{"compound": "CuIn3Sb2Se2", "space_group": "P-4m2", "method": "ML-DFT-r2SCAN", "phonon band centre [1/cm]": 122}
{"compound": "hexagonal Ca2Hf3O8", "space_group": "P6_3mc", "method": "ML-r2SCAN+U", "phonon band centre [1/cm]": 340}
{"compound": "monoclinic YGe2H24C4N12F15", "space_group": "C2/m", "method": "ML-r2SCAN+rVV10", "phonon band centre [1/cm]": 1015}
{"compound": "Sr2Li2Ca4Cd3O10", "space_group": "P1", "method": "ML-DFT-r2SCAN", "phonon band centre [1/cm]": 279}
{"compound": "tetragonal Mn2ZrRh4O12", "space_group": "P4/nbm", "method": "ML-r2SCAN+U", "phonon band centre [1/cm]": 389}
{"compound": "rhombohedral Ca7Sc(CeO3)6", "space_group": "R-3", "method": "ML-DFT-r2SCAN", "phonon band centre [1/cm]": 272}
{"compound": "Zr2O(AsO4)2", "space_group": "Cmce", "method": "ML-DFT-r2SCAN", "phonon band centre [1/cm]": 404}
{"compound": "Si2Te5", "space_group": "C2/m", "method": "ML-r2SCAN+rVV10", "phonon band centre [1/cm]": 149}
{"compound": "hexagonal YbTl3", "space_group": "P6_3/mmc", "method": "ML-DFT-r2SCAN", "phonon band centre [1/cm]": 65}
{"compound": "orthorhombic Mg3Mn3C8", "space_group": "Fmm2", "method": "ML-DFT-r2SCAN", "phonon band centre [1/cm]": 476}
{"compound": "Rb2Na2UMo2F18", "space_group": "C2/c", "method": "ML-r2SCAN+U", "phonon band centre [1/cm]": 257}
{"compound": "monoclinic dipotassium molybdate (K2MoO4)", "space_group": "C2/m", "method": "ML-DFT-r2SCAN", "phonon band centre [1/cm]": 308}
{"compound": "trigonal SrNi(PO4)2", "space_group": "P-3", "method": "ML-r2SCAN+U", "phonon band centre [1/cm]": 483}
{"compound": "orthorhombic Sn3Ge5Si2O20", "space_group": "Cmm2", "method": "ML-DFT-r2SCAN", "phonon band centre [1/cm]": 447}
{"compound": "BiTeBr", "space_group": "Pnma", "method": "ML-r2SCAN+rVV10", "phonon band centre [1/cm]": 88}
{"compound": "monoclinic HfSe4", "space_group": "P2_1/c", "method": "ML-r2SCAN+rVV10", "phonon band centre [1/cm]": 143}